These notes report only estimates from a machine-learned model of what the named methods would give, not calculations or measurements. Some random noise has been added.

As for an overlayer of NiAl(110) on Ni2Si(210) (Co2Si structure) with Ti at 9.7 atoms per nm² at the buried interface (remark: this method has passed no lab check, and failed one on pairs that react), the relaxed film-substrate work of separation with ML-r2SCAN+rVV10 comes out at 3.8 J/m2.
Note on Ce(111) in contact with TiSi2(111) (C54 structure) across an interface containing 1.2e15 B atoms per square centimetre (remark: this method has passed no lab check, and failed one on pairs that react): relaxed work of separation (cost per unit area of detaching the film, with the impurity on the more favourable face) with ML-r2SCAN+rVV10 is about 2.90 J/m2.
ML-r2SCAN+rVV10 | the Bi(0001)/ZrO2(101) (tetragonal zirconia structure) boundary decorated with a sheet density of 9.5e14 B atoms per cm² (remark: this method failed a lab check: a work of adhesion's change between two substrates) | impurity-modified work of separation | about 0.66 J/m2
Turning to the NiAl(110)/fluorite-type CoSi2(110) interface after the addition of Cl at 0.32 monolayer coverage (remark: this method has passed no lab check, and failed one on pairs that react), the ML-r2SCAN+rVV10 separation energy per unit area (after relaxation, impurity kept on the side that minimizes the energy) amounts to 0.46 J/m2.
Within ML-r2SCAN, the relaxed film-substrate work of separation for Pt(001) deposited over 0.87 ML of C on zircon-type ZrSiO4(100) (remark: not checked against measurements) comes to 0.4 J/m2.
Method: ML-r2SCAN; property: work of separation (relaxed separated slabs minus the joined interface, per unit area, with the impurity on its preferred side); structure: Pt(111)/tetragonal zirconia-type ZrO2(001) with 2/3 ML of S between film and substrate (remark: not checked against measurements); value: 0.1 J/m2.
In this work, the relaxed separation energy per unit area for a film of Sn(100) on NbN(001) (rock salt structure) with 12.4 atoms/nm² of S at the interface (remark: this method has passed no lab check, and failed one on pairs that react) at the ML-r2SCAN+rVV10 level is 0.26 J/m2.
What does ML-r2SCAN+rVV10 give for the interfacial work of separation (both surfaces relaxed, impurity retained by the one that binds it more strongly) of CuPd(110)/tetragonal zirconia-type HfO2(101) with S impurities at 1.3e15 cm⁻² between film and substrate (remark: this method failed a lab check: a work of adhesion's change between two substrates)? 0.6 J/m2.
If you need the relaxed work of separation (impurity left on the energetically preferred surface) for the Pd(001)/SrMoO3(110) (cubic perovskite structure) boundary decorated with a sheet density of 1.2e15 Mn atoms per cm² (remark: not checked against measurements), ML-r2SCAN gives 2.38 J/m2.
For reference, the ML-r2SCAN+rVV10 relaxed separation work for the Sn(100)/Si3N4(0001) (β-silicon nitride structure) boundary decorated with C at an areal density of 5.3 nm^-2 (remark: this method failed its lab check) is 0.81 J/m².
Modelling the interface between Nb(110) and Ta-ended CuAl2-type Ta2B(001) containing 0.11 ML of B (remark: not checked against measurements) with ML-r2SCAN, one finds that the relaxed separation energy per unit area is about 4.5 J/m².
In ML-r2SCAN+rVV10, the work of separation associated with Al(111) on B-ended aluminium diboride-type ZrB2(0001) with 4.9e14 Cl atoms per square centimetre between them (remark: this method has passed no lab check, and failed one on pairs that react) is 2.22 J/m².
The ML-r2SCAN number for the impurity-modified work of separation of a film of Ru(0001) on rutile-type SnO2(110) with 14.0 Cl atoms per square nanometre at the interface (remark: not checked against measurements) is 0.1 J/m².
ML-r2SCAN+rVV10 predicts the relaxed film-substrate work of separation for the Ir(111)-on-Pd2Si(11-21) (Fe2P structure) interface carrying 1.3e15 atoms/cm² of N (remark: this method has passed no lab check, and failed one on pairs that react) to be 1.24 J/m².
In this work, the relaxed work of separation for CoAl(110) on C54-type TiSi2(111) with Al at a dose of 6.7e14 cm^-2 where the two meet (remark: this method has passed no lab check, and failed one on pairs that react) at the ML-r2SCAN+rVV10 level is about 2.98 J/m2.
